Estimated by a model fitted to DFT

Q: What does surrogate r2SCAN+rVV10 give for the Im-3m Cs(110)/Pmc2_1 AlInN2(110) [wurtzite (10-10)] interface (remark: this method failed a lab check: work of separation)?
A: The work of separation (WoS) is 0.95 J/m^2.